Machine-learning estimates, not calculations

According to estimated r2SCAN, Cr(i) diffusion in polar orthorhombic hafnium oxide (q = +2) has a migration barrier of 2.37 eV.
According to ML-predicted HSE06, a complex of a zirconium monovacancy and manganese in an interstitial position (V(Zr)–Mn(i)) in baddeleyite (zirconia) has a complex binding energy (V(Zr)× + Mn(i)••• → (V(Zr)–Mn(i))•••, energy released on pairing) of 2.89 eV.
At the estimated HSE06 level, a complex of a gallium monovacancy and cobalt in an interstitial position (V(Ga)–Co(i)) in β-gallium oxide (remark: shallow levels aren't counted) shows a (+2/+1) CTL above the VBM of 0.99 eV.
At the estimated HSE06 level, a complex of substitutional aluminum on the silicon site and substitutional aluminum on the silicon site (Al(Si)–Al(Si)) in 4H-silicon carbide shows a complex binding energy (neutral pair from neutral constituents, energy released on pairing) of 0.23 eV.
According to ML-estimated HSE06, Ge on Al's site next to Na on Al's site in alpha-Al2O3 in R-3c has a complex binding energy (neutral pair from neutral constituents, energy released on pairing) of 5.57 eV.